Predictions of a model fitted to DFT for materials that may not exist (not calculations).

ML-r²SCAN run on SrZrIn8Pb6O27 (P2), at 300 K finished: heat-capacity-weighted anharmonic linewidth-to-frequency ratio in percent = 2.8